Machine-learning estimates

Within ML-HSE06 with spin–orbit coupling, the AlSb/In₀.₈₇₅Al₀.₁₂₅As₀.₇₅Sb₀.₂₅ heterojunction grown on GaSb(001) (remark: this method failed a lab check) is found to have a conduction band offset of In₀.₈₇₅Al₀.₁₂₅As₀.₇₅Sb₀.₂₅ with respect to AlSb of -1.18 eV. Within ML-HSE06, Ca1 O6 Sn1 Y2 (space group R3̄) is found to have an estimated electronic band gap of 5.56 eV. Within ML-r²SCAN, Ag2 Au1 Cr3 Mn1 O6 S2 (space group P1̄) is found to have an estimated electronic band gap of 0.45 eV. Within ML-r2SCAN with HSE06's shift, a-Hf₀.₄₁Lu₀.₃₉B₀.₂O₁.₇₁ (remark: a learned potential made the glass; this method failed a lab check) is found to have an estimated E_Tauc of 5.61 eV. Within ML-r²SCAN, In9GaNiBi4 (space group R-3m) is found to have a ħω_p of 4.45 eV. Within ML-r²SCAN, Au1 F4 Na1 (space group C2/c) (at 300 K) is found to have a monoisotopic lattice thermal conductivity of 1.37 W/m-K. Within ML-r²SCAN, a-Si₀.₆₂Zr₀.₃₈Ox (remark: a learned potential made the glass) is found to have a static relative permittivity of 8.1. Within ML-r2SCAN+rVV10, the Cd(0001)/ThO₂(111) interface (remark: this method failed a lab check) is found to have an ideal work of separation (W_sep) of 0.57 J m-2. Within ML-r2SCAN+rVV10, amorphous Zn35In34Ga31 oxide (remark: a learned potential made the glass) is found to have a density (d) of 5.97 g/cm^3. The point defect Hᵢ in O6 Rh1 Sr3 Tb1 (space group R3̄c) was studied in an ML model of the study of a defect (r2SCAN+rVV10, against HSE06's band edges) (remark: further charges may be stable), where its defect formation energy at mid-gap under the most favorable growth conditions equals 1.70 eV. amorphous lanthanum silicon magnesium oxynitride (La₀.₄₁Si₀.₃₈Mg₀.₂₁O₀.₈₀₉N₀.₅₁₇) was studied in ML-r²SCAN (remark: a learned potential made the glass), where its estimated electronic band gap taking tail states into account equals 2.83 eV. Within ML-r2SCAN with hybrid band edges, the Si₀.₈Nb₀.₂O₁.₈N₀.₂/Ge interface (remark: a learned potential made the glass; this method failed a lab check) is found to have an electron injection barrier of 2.51 eV. Within ML-r²SCAN, N3 O10 Rb1 Ti1 (space group P2₁) is found to have a ΔEf of -1.09 eV atom⁻¹. Within ML-r2SCAN with hybrid band edges, the Hf₀.₈Ba₀.₂O₁.₈/GaN interface (remark: a learned potential made the glass; this method failed a lab check) is found to have an electron injection barrier of 1.99 eV. the Al2 Pt1(211) surface (space group I4/mcm) was studied in ML-r²SCAN, where its γ_surf equals 1.36 J m-2. Within ML-r²SCAN, the (100) surface of Ba5Pt2Au2 (space group Cmce) is found to have a vacuum work function of 2.70 eV. Within ML-r²SCAN, the (01-12) surface of Sr3SbBi3 (space group R-3) (from the bulk band edges) is found to have an ionization energy of 3.67 eV. Fe₀.₄₈Co₀.₃₉B₀.₁₃ metallic glass was studied in ML-r²SCAN (remark: a learned potential made the glass; the modulus is about 15% above a fully relaxed glass's), where its elastic modulus equals 165 GPa. Within ML-r2SCAN with HSE06 band edges, interstitial S in Si20S39 (space group P1) (in the growth that favours it most) (remark: further charges may be stable) is found to have a ΔHf (EF = E_VBM + Eg/2) of 0.81 eV. the Ta₀.₈Si₀.₂O₂.₀₆N₀.₂₃/Si interface was studied in ML-r2SCAN with hybrid band edges (remark: a learned potential made the glass; this method failed a lab check), where its electron injection barrier equals 0.58 eV. Within ML-r²SCAN, Ba3 Br8 Ca3 P4 (space group C222) is found to have an incompressibility of 24.8 GPa. Within ML-r2SCAN with HSE06 band edges, the point defect Agᵢ in Ag2 Hf1 Mg1 O4 (space group P2/m) (in the growth that favours it most) (remark: further charges may be stable) is found to have a ΔHf (EF = E_VBM + Eg/2) of 2.09 eV. Within ML-r²SCAN, a-Fe₀.₆₂B₀.₂₄N₀.₁₄ (remark: a learned potential made the glass; the modulus is about 15% above a fully relaxed glass's) is found to have an elastic modulus of 193 GPa. Within ML-r²SCAN, Zr₃Au/Si(110) is found to have an energy per unit interface area of -0.49 J m-2.